Surrogate-model predictions for known or invented materials

CuGaSe2(110)/Cu3TaTe4(100) interface by ML-r2SCAN+rVV10 with HSE06 band edges => valence band offset of CuGaSe2 with respect to Cu3TaTe4 -0.34 eV